monoclinic Ni$_2$WO$_5$ in C2/m, #12 | ML-r²SCAN+U | CBM effective mass 6.4 m₀